{"compound": "Co2MoWO6", "space_group": "R3, No. 146", "system": "temp. 300 K", "method": "ML-r2SCAN+U", "isotopically pure lattice thermal conductivity [W/(m·K)]": 8.7}
{"compound": "a-ZrO2 with a CdTc overlayer, interfacial oxygen 2 nm⁻²", "method": "ML-r²SCAN", "remark": "a learned potential made the glass; this method failed a lab check", "metal gate effective work function [eV]": 4.22}
{"compound": "Immm V3B4(112) on P-3m1 Ba5Nb4O15(0001)", "method": "ML-r2SCAN+rVV10 with HSE06 band edges", "remark": "this method failed a lab check", "n-SBH [eV]": 0.33}
{"compound": "Bi", "space_group": "R-3m", "system": "dilute Cu solute", "method": "ML-r2SCAN+rVV10", "ΔH_sol (elemental solute reference) [eV]": 1.65}
{"compound": "bilayer of CoOsSe4", "method": "ML-r2SCAN+rVV10", "remark": "this method failed a lab check", "W_sep [J m-2]": 0.600}
{"compound": "Ti2TeO6", "space_group": "Pnma, No. 62", "method": "ML-r2SCANh", "static dielectric constant": 53.9}
{"compound": "amorphous Si47Al27Ta26 oxide", "method": "ML-r²SCAN", "remark": "a learned potential made the glass", "formation energy [eV atom⁻¹]": -2.95}
{"compound": "BaTiO3/NaSbO3 on NdGaO3(001)", "method": "an ML model of a dielectric-dependent hybrid+SOC", "remark": "this method failed a lab check", "valence-band edge of BaTiO3 above that of NaSbO3 [eV]": 1.25}
{"compound": "Na2IrTeO6", "space_group": "R3, No. 146", "method": "ML-r²SCAN", "conduction-band effective mass [m0]": 14.0}
{"compound": "ErCdGa", "space_group": "P-62m, No. 189", "method": "ML-r²SCAN", "ω_p [eV]": 1.70}
{"compound": "CsB3Se5", "space_group": "P2_12_12_1, No. 19", "method": "ML-r2SCAN and r2SCAN+rVV10", "static dielectric constant": 6.38}
{"compound": "In0.125Al0.3125Ga0.5625N/In0.25Al0.1875Ga0.5625N heterojunction grown on Al0.5Ga0.5N(0001)", "method": "ML-HSE06+SOC", "remark": "this method failed a lab check", "conduction-band edge of In0.25Al0.1875Ga0.5625N above that of In0.125Al0.3125Ga0.5625N [eV]": -0.43}
{"compound": "Ga2S5", "space_group": "C2, No. 5", "method": "ML-r2SCANh", "ε_inf": 5.26}
{"compound": "Ca3Mg2Au4", "space_group": "C2/m, No. 12", "method": "ML-r²SCAN", "ω_p [eV]": 4.55}
{"compound": "Y3Ge5/F-terminated diamond(001) stack", "method": "ML-r²SCAN", "interfacial energy γ [J m-2]": -3.10}
{"compound": "SrLaSc18Au3Se17", "space_group": "Cm, No. 8", "method": "ML-r²SCAN", "ω_p [eV]": 1.93}
{"compound": "amorphous Sr0.77C0.16N0.07 (ρ = 2.361 g/cm³)", "method": "ML-r²SCAN", "remark": "a learned potential made the glass", "static relative permittivity": 14.6}
{"compound": "film of cubic BaF2(110) on cubic GaAs(111)B", "method": "ML-r2SCAN+rVV10 with HSE06 band edges", "valence-band edge of BaF2 above that of GaAs [eV]": -5.25}
{"compound": "Sr2SiO2Se2", "space_group": "P2_1/m, No. 11", "system": "temp. 300 K", "method": "ML-r2SCAN+rVV10", "isotopically pure lattice thermal conductivity [W/(m·K)]": 2.09}
{"compound": "Au2InBi2", "space_group": "C2/m, No. 12", "method": "ML-r²SCAN", "ω_p [eV]": 5.63}
{"compound": "ordered Sr3Sb0.5P1.5", "space_group": "P2_1/c, No. 14", "method": "ML-r2SCAN+rVV10", "effective mass of a hole (m*_h) [m0]": 2.30}
{"compound": "CsTbMgTe3", "space_group": "Cmcm, No. 63", "system": "native Cs interstitial (Cs_{i})", "method": "ML-HSE", "remark": "further charges may be stable; 4f levels left out", "acceptor ionization energy (0/1-) [eV]": 2.42}
{"compound": "C28F37N3O9", "space_group": "P1, No. 1", "method": "ML-r2SCAN+rVV10", "effective mass of a hole (m*_h) [m0]": 19.1}
{"compound": "Sr2CrTaO6", "space_group": "I4/m, No. 87", "method": "ML-HSE", "ε_inf": 4.39}
{"compound": "YUO4", "space_group": "I4_1/amd, No. 141", "method": "ML-HSE", "predicted VBM–CBM gap [eV]": 2.31}
{"compound": "Y11W12SbO48", "space_group": "P1, No. 1", "method": "ML-r2SCAN+U", "G [GPa]": 71}
{"compound": "HoNiZn(10-10) surface", "space_group": "P-62m, No. 189", "method": "ML-r²SCAN", "E_surf [J m-2]": 1.46}
{"compound": "TlLiNb2Te4(001) surface", "space_group": "C2/m, No. 12", "method": "ML-r2SCAN+rVV10", "work function [eV]": 3.22}
{"compound": "Rb5Zn3", "space_group": "Cmmm, No. 65", "method": "ML-r²SCAN", "predicted VBM–CBM gap [eV]": 0.00}
{"compound": "BaS", "space_group": "P1, No. 1", "system": "missing Ba atom (V_{Ba}), optimal growth conditions for forming the defect", "method": "ML-r2SCAN+rVV10 with HSE06 band edges", "remark": "further charges may be stable", "formation energy (E_F = E_g/2) [eV]": 1.30}
{"compound": "amorphous Sb0.24Te0.39Se0.07S0.3", "method": "ML-r2SCAN+rVV10", "remark": "a learned potential made the glass", "density [g cm⁻³]": 4.97}
{"compound": "CaAl2Se2S2", "space_group": "R-3m", "method": "ML-r2SCAN+rVV10", "κ_L (avg., isotopically pure, 300 K, r2SCAN-BTE) [W/(m·K)]": 14.0}